ML-r2SCAN+U+rVV10 gives K2RbVBr6 (Fm-3m) a predicted band gap of 1.50 eV.
ML-r²SCAN predicts that Si2Mo3Ir3 (Pnma, no. 62) has a predicted band gap of 0.00 eV.
ML-r²SCAN gives Na5Li15Si4As12 (P-1) a predicted band gap of 1.33 eV.
ML-r²SCAN gives HfMn4Zn3 (I4/mmm, no. 139) a predicted band gap of 0.00 eV.
ML-r2SCAN+rVV10 gives SrOI2 (C2/m, no. 12) a predicted band gap of 2.09 eV.
ML-r²SCAN predicts that SnCuAl4 (F-43m, no. 216) has a predicted band gap of 0.00 eV.
ML-r2SCAN+rVV10 gives Mg3Zn2 (P4_2/mnm, no. 136) a predicted band gap of 0.00 eV.
ML-r2SCAN+rVV10 predicts that In5Sn2Mo2O13 (P-3m1) has a predicted band gap of 0.00 eV.